Wherever a method is named below, the value is a machine-learned estimate of what it would give, not a calculation or measurement. Some random noise has been added.

Result for Mo at a substitutional site neighboring Se at a substitutional site in diamond cubic Si, ML-HSE06 level, binding energy of the complex for neutral pair from neutral constituents (energy cost of separating the pair): 2.1 eV.
Estimated association energy for neutral pair from neutral constituents (> 0 is attractive) for Re_Ge-Na_i in germanium (ML-HSE06): about 1.0 eV.
Based on ML-HSE06, the complex binding energy for neutral pair from neutral constituents (energy cost of separating the pair) for the complex formed by Cl at a substitutional site and Cu in an interstitial position in diamond cubic Si (Fd-3m) is estimated at about 1.48 eV.
The ML-HSE06 result for the trapping energy (energy released when the neutral cluster binds one more neutral interstitial) of a cluster of four As substituted next to a vacancy in diamond-cubic Ge after capturing interstitial tungsten is 2.2 eV.
Result for the Fe-Cr pair (Fe_{Ge}–Cr_{Ge}) in germanium, ML-HSE06 level, pair binding energy for neutral defects (positive = bound): 1.51 eV.
For reference, the ML-HSE06 neutral-interstitial binding energy for the vacancy-centred B2V cluster in Si after capturing an extra manganese atom between lattice sites is about 3.6 eV.
For the Eb for neutral pair from neutral constituents (positive = bound) of a Mn–Fe defect pair (Mn_Ge–Fe_Si) in zinc blende SiGe (F-43m, no. 216, an ordered alloy), ML-HSE06 yields 1.5 eV.
Note on Bi substituting for Si next to Co at an interstitial site (Bi_Si–Co_i) in zinc-blende SiGe (an ordered alloy): binding energy (positive if they attract) (between neutral defects) with ML-HSE06 is about 0.47 eV.
The pair binding energy (neutral defects, energy released on pairing) obtained with ML-HSE06 for the O-Mo pair (O<sub>Ge</sub>–Mo<sub>i</sub>) in diamond-cubic Ge is 2.42 eV.
The table lists the ML-HSE06 binding energy (positive if they attract) (between neutral defects) for interstitial Cu next to interstitial S in diamond cubic Si (Fd-3m) as about 0.8 eV.
For the binding energy E_b (energy cost of separating the pair) for neutral defects of the Sn-In pair (Sn_Ge–In_Si) in zinc-blende Si0.5Ge0.5 (an ordered alloy), ML-HSE06 yields 0.0 eV.
